Estimates for ideal, clean interfaces

## VTc(110) on a Bi2Ru2O7(110) substrate
estimated r²SCAN+rVV10 results
work of separation: 3.8 J/m²